# A fitted model's guesses (not simulated directly)

Formula	Symmetry	System	Method	Remark	Result
a-AlSc/GaSb interface	-	-	ML-r2SCAN with hybrid band edges	a learned potential made the glass; this method failed a lab check	electron barrier 1.36 eV
MgCd₃S₄	P4̄m2	temperature: 300	ML-DFT-r2SCAN	-	mean lattice thermal conductivity with one isotope of each element at 300 K by the Boltzmann equation in r2SCAN 8.8 W/(m K)
P42/mnm TaO2(100) on C2/c Y2SiO5(20-1)	-	-	ML-r2SCAN+rVV10	this method failed a lab check	work of separation 1.53 J/m²
monolayer PtTe₂ on a TaS₂ electrode	-	-	ML-r2SCAN+rVV10	-	unrelaxed work of separation 0.36 J/m²
Ba2MnAlTe5	Cmc21	-	ML-DFT-HSE06	-	estimated band gap 0.00 eV
Pt₂MgIn	P4/mmm	-	ML-PBEsol + SOC	-	resistivity at 300 K 6.2 μΩ cm
Ta₅ZnAs	P4/mmm	-	ML-r2SCAN, from the Fermi surface	-	mean plasma frequency 3.84 eV
fcc Ag(100)/tetragonal BaTe₃(100) contact	-	-	ML-r2SCAN+rVV10 with HSE06 band edges	this method failed a lab check	electron barrier 0.54 eV